Machine-learning estimates, not calculations

{"compound": "AlN", "system": "substitutional P on the Al sublattice diffusing with a Al vacancy in charge state -3, wurtzite", "method": "ML-estimated r2SCAN", "long-range migration barrier [eV]": 2.67}
{"compound": "ZrO2", "system": "W_int carrying total charge +4, monoclinic", "method": "ML-HSE06", "hopping barrier for long-range diffusion [eV]": 2.45}
{"compound": "SiC", "space_group": "P63mc", "system": "chromium migration by the vacancy mechanism, 4H, on C's site, paired with a vacancy of C, charge 0", "method": "surrogate HSE06", "migration barrier [eV]": 5.37}